At the ML-r2SCAN level, Ge7N16Sr14Ta3 (space group Cmce, #64) shows a reflectivity for light of wavelength 550 nm of 24.4 %.
At the ML-r2SCAN level, Au2GeSiY2 (space group P-6m2, #187) shows a reflectivity for light of wavelength 550 nm of 48.7 %.
According to ML-r2SCAN, MgRhSn4 (space group Pmma, #51) has a reflectivity for light of wavelength 550 nm of 64.3 %.
At the ML-r2SCAN level, Al12Ge8La12Ni3Rh (space group Amm2, #38) shows a reflectivity for light of wavelength 550 nm of 52.5 %.
According to ML-r2SCAN, Ge3Sc4 (space group I-43d, #220) has a reflectivity for light of wavelength 550 nm of 47.4 %.
At the ML-r2SCAN level, CoMo (space group P4/mmm, #123) shows a reflectivity for light of wavelength 550 nm of 62.3 %.
According to ML-r2SCAN, GaGeIrMg (space group F-43m, #216) has a reflectivity for light of wavelength 550 nm of 50.4 %.
According to ML-r2SCAN, Mg2Pd2Sn (space group C2/m, #12) has a reflectivity for light of wavelength 550 nm of 52.6 %.